Formula & Space group & Functional & Result \\
\hline
La$_4$GaSb$_7$Ru$_8$ & #140 & ML-DFT (r2SCAN) & phonon-limited resistivity at 300 K 84 μΩ cm \\
Cu$_3$Au(111) coating on LaScO$_3$(100) & - & ML-r2SCAN+rVV10 with HSE06 band edges & electron barrier 2.6 eV \\
Ni$_2$InSbO$_6$ & #146 & ML-PBE0 & formation energy -1.5 eV/atom \\
Hf6Sc2UNi3 & P63/mmc & ML-DFT (r2SCAN) & bulk modulus 106 GPa \\